Surrogate-model predictions

Q: What does ML-predicted HSE06 give for Ca on Ga's site next to interstitial K in monoclinic Ga2O3?
A: The binding energy (positive if they attract) (Fermi level at the host's own trapped hole's level) is 0.13 eV.